Rough figures, taken from calculations and perturbed at random

- rhombohedral LaAlO3, Mg on Al's site next to N on O's site: approximate HSE06 (remark: Mg_Al–N_O(+1) has rearranged away from the named sites; the host may rearrange around Mg_Al–N_O(+1)) thermodynamic +1/-1 level above the valence band 1.31 eV
- MgO in Fm-3m, single O vacancy next to the Li-on-Mg substitution: approximate HSE06 transition level above valence band (0/-1) 4.58 eV
- tetragonal rutile SnO2, Ta atom occupying a Sn site next to a vacant Sn site: approximate HSE06 (remark: Ta_Sn–v_Sn(+2) can rearrange into a lower defect; the host may rearrange around Ta_Sn–v_Sn(+2); a lower state of Ta_Sn–v_Sn(+2) may be missing; Ta_Sn–v_Sn can rearrange into a lower defect; v_Sn(0) can rearrange into a lower defect; the host may rearrange around v_Sn(0); v_Sn can rearrange into a lower defect) association energy for Ta_Sn(+1) + v_Sn(0) + h⁺ → Ta_Sn–v_Sn(+2) 2.63 eV
- wurtzite AlN in P63mc, Ca on the Al sublattice directly beside a single Ca atom replacing Al: approximate HSE06 binding energy of the complex formed via Ca_Al(+1) + Ca_Al(+1) → Ca_Al–Ca_Al(+2) -0.25 eV
- Hf0.5Zr0.5O2 in hafnia's polar orthorhombic form, with Hf and Zr in alternate (001) planes, one C atom in place of a host O atom adjacent to the F-on-O substitution: approximate HSE06 transition level above valence band (-1/-2) 5.81 eV
- beta-Si3N4 in P63/m, Si_N substitutional defect in the first coordination shell of Al on the Si sublattice: approximate HSE06 binding energy at E_F = the conduction band's bottom -1.2 eV
- α-SnO in P4/nmm, K_Sn substitutional defect paired with the V_O defect at nearest-neighbour distance: approximate HSE06 charge-neutral pair binding energy 0.59 eV
- Ir in Fm-3m, rhenium hopping via vacancies, fcc, on Ir's site, paired with a vacancy of Ir: approximate r2SCAN energy barrier for diffusion (excluding formation) (in all three dimensions) 3.51 eV
- θ-Al2O3, F_O-F_O pair: approximate HSE06 transition level above valence band (0/-1) 6.34 eV
- 3C-SiC, +3 state of the interstitial La atom: approximate r2SCAN migration energy (in all three dimensions) 2.95 eV
- TiN in Fm-3m, Ni hopping via vacancies, rock-salt, on Ti's site, paired with a vacancy of Ti: approximate r2SCAN energy barrier for diffusion (excluding formation) (in all three dimensions) 2.72 eV
- m-HfO2, F_O-N_O pair: approximate HSE06 (remark: F_O–N_O(+6) may not be converged; N_O(+5) may not be converged) fixed-charge binding energy for F_O(+1) + N_O(+5) → F_O–N_O(+6) -0.8 eV
- α-quartz SiO2 in P3221, one P atom in place of a host Si atom and O at an interstitial site side by side: approximate HSE06 binding energy with pair and constituents neutral 4.13 eV
- zinc-blende AlAs in F-43m, O occupying one As site and the V_As defect side by side: approximate HSE06 (remark: the host may rearrange around O_As–v_As(+2); the host may rearrange around O_As–v_As(+1); O_As–v_As can rearrange into a lower defect) +2/+1 charge-state transition energy above the VBM 1.08 eV
- BN in F-43m, complex of one C atom in place of a host N atom and the B vacancy at nearest-neighbour separation: approximate HSE06 (remark: C_N–v_B can rearrange into a lower defect) position of the -1/-2 level above the VBM 2.59 eV
- monoclinic ZrO2, Ga on Zr's site next to Hf on Zr's site: approximate HSE06 pair binding energy at total charge -1 0.15 eV
- silicon, first-neighbour pair formed by a single C atom replacing Si and an extra Cu atom between lattice sites: approximate HSE06 (remark: the host may rearrange around C_Si–Cu_i(-1)) +1/-1 level relative to the VBM 0.5 eV
- GeO2 in P3121, W in interstitial configuration carrying total charge +2, α-quartz: approximate r2SCAN (remark: r2SCAN's barrier changed by +0.51 eV from the smaller supercell to the larger, so it may not be converged in the cell's size; In r2SCAN a form with the displaced host atom further from the guest, or the host further rearranged, lies up to 0.1 eV below the lowest compact form) diffusion barrier (along [0 0 1]) 1.92 eV
- wurtzite GaN, vacant Ga site beside a Be atom occupying a Ga site: approximate HSE06 (remark: Be_Ga–v_Ga(+1) can rearrange into a lower defect; the host may rearrange around Be_Ga–v_Ga(+1); Be_Ga–v_Ga can rearrange into a lower defect) complex binding energy for total charge +1 0.4 eV
- InGaZnO4 in P2/m, F at an interstitial site directly beside Sn occupying one In site, an ordered alloy: approximate HSE06 (remark: Sn_In–F_i(+1) is lower with its parts further apart; the host may rearrange around Sn_In–F_i(+1); Sn_In–F_i can rearrange into a lower defect; F_i can rearrange into a lower defect) complex binding energy for total charge +1 0.4 eV
- bulk 2H-MoS2, C in place of one S atom: approximate HSE06 ε(-1/-2) − E_V 1.14 eV
- zinc-blende SiGe in F-43m, Sb replacing a Si atom paired with an O atom at an interstitial site, an ordered alloy: approximate HSE06 (+1/-1) level measured from the valence band maximum 1.15 eV
- hexagonal La2O3, Al on La's site next to a vacancy of La: approximate HSE06 (remark: the host may rearrange around Al_La–v_La(-1); Al_La–v_La can rearrange into a lower defect) ε(-1/-3) measured down from the conduction band edge 3.61 eV
- orthorhombic Si2N2O, hydrogen atom at an interstitial site beside boron substituting for silicon: approximate HSE06 (remark: B_Si–H_i(-2) is lower with its parts further apart) 0/-2 thermodynamic level (from VBM) 4.86 eV
- cubic BAs in F-43m, complex of a C_As substitution and Si at a B site: approximate HSE06 neutral binding energy 3.53 eV
- bulk 2H-WSe2, complex of the O-on-Se substitution and Ta occupying one W site at nearest-neighbour separation: approximate HSE06 neutral-state association energy 0.71 eV
- hafnon, HfSiO4, Al_Si-Si_Hf complex: approximate HSE06 (remark: Al_Si–Si_Hf can rearrange into a lower defect) defect-pair binding energy for Al_Si(-1) + Si_Hf(0) → Al_Si–Si_Hf(-1) 0.63 eV
- cubic Y2O3 in Ia-3, N on O's site: approximate HSE06 thermodynamic charge transition level (+2/0) from the valence band 1.65 eV
- zinc-blende GaAs, 1NN complex of the Se_As substitutional defect with a single N atom replacing As: approximate HSE06 (remark: the host may rearrange around N_As–Se_As(-1)) transition level above valence band (+1/-1) 1.47 eV
- β-Ga2O3, complex of Ca replacing a Ga atom and Ge on the Ga site: approximate HSE06 binding energy evaluated at the host's own trapped hole's level 0.12 eV
- cuprite (Cu2O), N_O-N_O pair: approximate HSE06 binding energy with pair and constituents neutral 0.4 eV
- bixbyite In2O3, single Mg atom replacing In immediately neighbouring Ge at a site normally held by In: approximate HSE06 +1/0 thermodynamic level (from VBM) 0.46 eV